Values estimated by a neural network for possibly hypothetical materials (not simulated directly)

| Formula | Symmetry | System | Functional | E_vac − EF [eV] |
|---|---|---|---|---|
| Ba9GaSiAg4Pt | P3, No. 143 | (11-22)-oriented surface | ML-DFT-r2SCAN | 2.35 |
| TaZnCu | P63/mmc | (10-11) surface | ML-DFT-PBEsol | 4.42 |